AuInTe$_{2}$ (space group #60), (221)-oriented surface / ML-r2SCAN+rVV10 / ionisation energy: 5.50 eV
amorphous Ga$_{10}$P$_{42}$Te$_{31}$Se$_{17}$ / ML-DFT (r2SCAN) (remark: a learned potential made the glass) / ε(0): 19.3
amorphous As28Ge20Se52 / ML-r2SCAN+rVV10 (remark: a learned potential made the glass) / density ρ: 4.38 g cm⁻³
LaPO3 (space group P21/c), La migration by the vacancy mechanism, charge: 3, path: the easiest / ML-r2SCAN+U on a learned potential's paths / diffusion energy barrier: 2.51 eV
Sb3Ni on amorphous HfO2 / ML-DFT (r2SCAN) (remark: a learned potential made the glass) / work of separation with slabs frozen at the interface geometry: 0.28 J m-2
Ba3CoON2 (space group P4/mmm, no. 123) / ML-r2SCAN and HSE06 / total (electronic + ionic) dielectric constant: 33.2
Cd$_{9}$Si$_{3}$Hg$_{7}$Se$_{10}$S$_{12}$ (space group #15) / ML-r2SCAN+rVV10 / compression modulus: 45.0 GPa
Ba$_{3}$Mg$_{2}$Ni$_{4}$ (space group #12) / ML-DFT (r2SCAN) / Drude plasma frequency: 2.53 eV
hexagonal SrCuAs(0001) with a cubic CoSi$_{2}$(110) overlayer / ML-r2SCAN+rVV10 with HSE06 band edges (remark: this method failed a lab check) / E$_{c}$ − E$_{F}$ at the interface: 0.78 eV
SiGe(100)–BaGe interface / ML-DFT (r2SCAN) / interfacial energy γ: 0.35 J m-2
YMnSbO (space group #129) / ML-DFT (r2SCAN) / G: 33.5 GPa
KRb2U4O12 (space group Pmc2_1, no. 26) / ML-TASK / estimated band gap: 0.88 eV